Estimates for ideal, clean interfaces

[estimated r2SCAN+rVV10] chromium(110) bonded to SrVO3(110) (remark: this method has passed no lab check, and failed one on pairs that react): work of separation W_sep = 2.36 J/m²
[estimated r2SCAN+rVV10] technetium(0001) (P6_3/mmc)/Sr2Sn(001) (Pnma) (remark: this method failed a lab check: work of separation): work of separation W_sep = 1.93 J/m²
[estimated r2SCAN+rVV10] CuAu(001) (P4/mmm)/zirconium silicate (100) (I4_1/amd) (remark: this method failed a lab check: work of separation): work of separation W_sep = 1.12 J/m²
[estimated r2SCAN+rVV10] molybdenum(100) (Im-3m)/thallium antimony telluride (10-14) (R-3m) (remark: this method failed a lab check: work of separation): work of separation W_sep = 3.2 J/m²
[estimated r2SCAN+rVV10] Nb2B3(111) (Cmcm)/magnesium bromide (0001) (P-3m1) (remark: this method failed a lab check: work of separation): work of separation W_sep = 0.39 J/m²
[estimated r2SCAN+rVV10] Pnma TiSi(210) on P212121 ZnO2H2(101) (remark: this method failed a lab check: work of separation): work of separation W_sep = 1.15 J/m²
[estimated r2SCAN+rVV10] palladium(100) (Fm-3m)/aluminum arsenide (111)A (F-43m) (remark: this method failed a lab check: work of separation): work of separation W_sep = 2.76 J/m²
[estimated r2SCAN+rVV10] Nb3Pt(100) (Pm-3n)/magnesium indium sulfide (100) (Fd-3m) (remark: this method failed a lab check: work of separation): work of separation W_sep = 3.09 J/m²
[estimated r2SCAN+rVV10] Pt6Si5(001) (P2_1/m)/VIr3(111) (Pm-3m): work of separation W_sep = 4.25 J/m²
[estimated r2SCAN+rVV10] Nb3Au(110) (Pm-3n)/cadmium(10-10) (P6_3/mmc): work of separation W_sep = 2.91 J/m²
[estimated r2SCAN+rVV10] Ti2AlC(0001) (P6_3/mmc)/cadmium diphosphide (100) (Pna2_1) (remark: this method failed a lab check: work of separation): work of separation W_sep = 2.56 J/m²
[estimated r2SCAN+rVV10] ruthenium aluminide (100) (Pm-3m)/trititanium aluminide (10-10) (P6_3/mmc): work of separation W_sep = 6.41 J/m²
[estimated r2SCAN+rVV10] P63/mmc Ru(10-10) on I4/mmm Tb2O2Te(101) (remark: this method failed a lab check: work of separation): work of separation W_sep = 1.86 J/m²
[estimated r2SCAN+rVV10] VIr3(110) (Pm-3m)/scandium monogermanide (001) (Cmcm): work of separation W_sep = 4.42 J/m²
[estimated r2SCAN+rVV10] niobium diarsenide (20-1) (C2/m)/lead(100) (Fm-3m): work of separation W_sep = 1.29 J/m²
[estimated r2SCAN+rVV10] P63/mmc TaS2(0001) on Cccm SrGa2Te4(110) (remark: this method failed a lab check: work of separation): work of separation W_sep = 0.39 J/m²
[estimated r2SCAN+rVV10] CaAg(010) (Cmcm)/pentatantalum trisilicide (211) (I4/mcm): work of separation W_sep = 2 J/m²
[estimated r2SCAN+rVV10] Zr2Ni(101) (I4/mcm)/copper(111) (Fm-3m): work of separation W_sep = 3.3 J/m²
[estimated r2SCAN+rVV10] P63/mmc TaS2(0001) on Fmmm Rb2P3(001) (remark: this method failed a lab check: work of separation): work of separation W_sep = 0.56 J/m²
[estimated r2SCAN+rVV10] germanium nitride (10-10) (P31c)/strontium stannate (001) (Pnma): work of separation W_sep = 1.98 J/m²
[estimated r2SCAN+rVV10] IrGe4(10-11) (P3_121)/Ag3Sn(001) (Pmmn): work of separation W_sep = 1.36 J/m²
[estimated r2SCAN+rVV10] VIr3(100) (Pm-3m)/strontium titanate (100) (Pm-3m) (remark: this method failed a lab check: work of separation): work of separation W_sep = 3.83 J/m²
[estimated r2SCAN+rVV10] Pt3Ge(211) (I4/mcm)/tantalum diboride (0001) (P6/mmm): work of separation W_sep = 4.92 J/m²
[estimated r2SCAN+rVV10] titanium monoboride (210) (Pnma)/tantalum disulfide (0001) (P6_3/mmc): work of separation W_sep = 1.91 J/m²